Surrogate-model predictions

Formula; Case; Theory; Remark; Result
bulk hexagonal BN; 1NN complex of a vacancy on the N sublattice with the Y-on-B substitution; ML-HSE06; shallow levels aren't counted; +2/+1 ionization level above the VBM 0.01 eV
β-Si3N4; single Si atom replacing N immediately neighbouring the Ga_Si substitutional defect; ML-HSE06; -; charge-neutral pair binding energy 3.96 eV